Estimates, from a fitted model

Columns: ML-estimated refractive index; ML-estimated thermal conductivity κ [W/(m K)]; ML-estimated formation enthalpy [eV atom⁻¹]; ML-estimated Debye temperature [K]
Nd₂K₉Cl₁₅ is 1.56 0.95 -2.4 201
GaNaS₂ is 2.10 3.50 -1.2 265
Cr₃Cd₂Rb₂O₁₂ is 1.91 1.73 -1.8 272
NdRbSb₂O₇ is 1.88 2.00 -2.3 427